# Approximate values from a learned model for real and hypothetical materials (not simulated directly)

amorphous Sb29Ge7Te64; ML-r²SCAN+D3 (remark: a learned potential made the glass); estimated band gap excluding tail states 0.93 eV